Predictions of a model fitted to DFT for materials that may not exist (not simulated directly):

ML-r²SCAN with hybrid band edges predicts that the GaN/amorphous Ga0.8Y0.2O1.5 interface (remark: a learned potential made the glass; this method failed a lab check) has an electron barrier of 0.61 eV.